Sn6GaZn7Tl3P10 (R3c), (13-41) surface by ML-r²SCAN -> VBM depth below vacuum 4.61 eV
W2Ta3ErO15 (P-1) by ML-r²SCAN -> rigidity modulus 57 GPa
titanium phosphide (P63/mmc), (10-10) surface by ML-r²SCAN -> E_ads(H) from r2SCAN -0.46 eV
lead titanate (C2/c) by ML-HSE -> high-frequency relative permittivity 4.87